Surrogate-model predictions for real and hypothetical materials

Calculations on AgPd₈Y₃ (R3m, #160) with ML-r2SCAN meta-GGA yield a Drude plasma frequency of 3.25 eV.
Calculations on AuSbSn (I4/m, #87) with ML-r²SCAN+rVV10 yield a Drude plasma frequency of 4.98 eV.
Calculations on ZrTiZn4 (P4/mmm) with ML-r2SCAN meta-GGA yield a Drude plasma frequency of 3.21 eV.
With ML-r2SCAN meta-GGA, we obtain for AgAu₃ (Pm3̄n, #223) a Drude plasma frequency of 7.26 eV.
Calculations on Pd₂Ni₁₇FeMgY₂ (I4/mmm, #139) with ML-r2SCAN meta-GGA yield a Drude plasma frequency of 3.37 eV.
With ML-r2SCAN meta-GGA, we obtain for S₃Ni₂Sn₇ (Cmmm, #65) a Drude plasma frequency of 3.48 eV.
Calculations on RuLa₃C₄ (C2/m, #12) with ML-r2SCAN meta-GGA yield a Drude plasma frequency of 2.76 eV.
With ML-r2SCAN meta-GGA, we obtain for ZnIrSc₄ (C2/c, #15) a Drude plasma frequency of 1.93 eV.
Calculations on AgZnLa₃Ba₄ (P6₃mc, #186) with ML-r2SCAN meta-GGA yield a Drude plasma frequency of 1.42 eV.
Calculations on IrNiCu₄Fe₄ (I4/m, #87) with ML-r2SCAN meta-GGA yield a Drude plasma frequency of 4.87 eV.
With ML-r2SCAN meta-GGA, we obtain for Os₂CoV₂ (P4/mbm, #127) a Drude plasma frequency of 3.19 eV.
With ML-r²SCAN+rVV10, we obtain for CrMgCuTe₃ (R3m, #160) a Drude plasma frequency of 0.92 eV.
Calculations on Zn4Fe5Rh8 (P2221) with ML-r2SCAN meta-GGA yield a Drude plasma frequency of 3.95 eV.
With ML-r2SCAN meta-GGA, we obtain for Ni₉Nb₂Mg (P6₃/mmc, #194) a Drude plasma frequency of 1.94 eV.
With ML-r2SCAN meta-GGA, we obtain for V5PtRu6 (Immm) a Drude plasma frequency of 3.11 eV.
With ML-r2SCAN meta-GGA, we obtain for AuAg₂Sr₈ (C2/m, #12) a Drude plasma frequency of 2.27 eV.